Estimates for ideal, clean interfaces

hexagonal Co(10-11)/monoclinic Hf2Te(001) by surrogate r2SCAN+rVV10 => work of separation 2.24 J/m²
cubic LiZn(111)/tetragonal MoO2(101) by surrogate r2SCAN+rVV10 => work of separation 2.05 J/m²
tetragonal Cr5B3(001)/A15 Nb3Te(100) by surrogate r2SCAN+rVV10 => work of separation 4.99 J/m²
cubic PtAl(100)/tetragonal CoPt(100) by surrogate r2SCAN+rVV10 => work of separation 3.1 J/m²
TiAl(101) on InTaO4(010) (wolframite structure) by surrogate r2SCAN+rVV10 (remark: this method failed a lab check: a work of adhesion's change between two substrates) => work of separation 2.66 J/m²
cubic NaBr(110)/tetragonal AlGaAs2(112) [zincblende (110)] by surrogate r2SCAN+rVV10 => work of separation 0.66 J/m²
cubic FeRh(100)/C49 ZrSi2(021) by surrogate r2SCAN+rVV10 => work of separation 3.75 J/m²
Pm-3m LuMg(110) on P-421c Pd4S(100) by surrogate r2SCAN+rVV10 => work of separation 4.36 J/m²
CsCl-type TbMg(100)/tetragonal CaHCl(001) by surrogate r2SCAN+rVV10 (remark: this method failed a lab check: work of separation) => work of separation 0.72 J/m²
Cmcm TiSi2(001) on Pm-3m LaSn3(100) by surrogate r2SCAN+rVV10 => work of separation 1.61 J/m²
Pm-3m FeCo(110) on R-3c Ni3C(01-12) by surrogate r2SCAN+rVV10 => work of separation 4.12 J/m²
Pm-3m TmMg(100) on Im-3m Li(100) by surrogate r2SCAN+rVV10 => work of separation 1.46 J/m²
Chevrel-phase Mo3Te4(10-11)/body-centered cubic Ra(110) by surrogate r2SCAN+rVV10 => work of separation 1.39 J/m²
face-centered cubic Rh(111)/tetragonal Pt2Si(101) by surrogate r2SCAN+rVV10 => work of separation 3.42 J/m²
hexagonal LiPd(0001)/hexagonal ScB2(11-20) by surrogate r2SCAN+rVV10 => work of separation 3.46 J/m²
CrB-type TaB(010)/thortveitite-type In2Si2O7(110) by surrogate r2SCAN+rVV10 (remark: this method failed a lab check: work of separation) => work of separation 3.42 J/m²
hexagonal Pt2Ge(10-10)/B1 HoS(100) by surrogate r2SCAN+rVV10 => work of separation 2.15 J/m²
Ibam Ba2ZnAs2(010) on Fm-3m Li3Sb(110) by surrogate r2SCAN+rVV10 => work of separation 0.6 J/m²
bct In(001)/rhombohedral RbSmO2(10-14) by surrogate r2SCAN+rVV10 (remark: this method failed a lab check: work of separation) => work of separation 0.57 J/m²
cubic AlP(111)A/rhombohedral YOF(0001) by surrogate r2SCAN+rVV10 => work of separation 1.08 J/m²
P-3m1 MgBr2(0001) on P41212 SiO2(101) by surrogate r2SCAN+rVV10 => work of separation 0.67 J/m²
cubic Mg2Ge(111)/cubic ZnSe(110) by surrogate r2SCAN+rVV10 => work of separation 0.63 J/m²
tetragonal WSi2(001)/trigonal MgBr2(0001) by surrogate r2SCAN+rVV10 (remark: this method failed a lab check: work of separation) => work of separation 0.28 J/m²
trigonal MgI2(0001)/trigonal Ge2Sb2Te5(0001) by surrogate r2SCAN+rVV10 => work of separation 0.23 J/m²